Neural-network predictions for possibly hypothetical materials (not first-principles results)

Task: estimate the ML-r2SCAN result for La2Gd4O9 in C2/m (remark: without LO-TO splitting).
Answer: top optical phonon 596 cm⁻¹

Q: What does ML-r2SCAN give for La1 O12 P5 in #111 (remark: without LO-TO splitting)?
A: The top optical phonon is 1278 cm⁻¹.

Task: estimate the ML-r2SCAN+U result for Ba1 Mg2 O3 in #71 (remark: without LO-TO splitting).
Answer: top optical phonon 566 cm⁻¹

Q: What does ML-r2SCAN give for Ca2 Cl2 I2 Se1 Ti1 in #6 (remark: without LO-TO splitting)?
A: The top optical phonon is 275 cm⁻¹.

Task: estimate the ML-r2SCAN result for U2P6PtS18 in R3m (remark: without LO-TO splitting).
Answer: top optical phonon 621 cm⁻¹

Task: estimate the ML-r2SCAN result for Ba1 Ge5 Ni1 Sc4 Sr1 in #123 (remark: without LO-TO splitting).
Answer: top optical phonon 287 cm⁻¹

Q: What does ML-r2SCANh give for O7 Sc2 Si2 in #15 (remark: without LO-TO splitting)?
A: The top optical phonon is 1110 cm⁻¹.

Q: What does ML-r2SCANh give for Nb1 O4 Sb1 in #157 (remark: without LO-TO splitting)?
A: The top optical phonon is 880 cm⁻¹.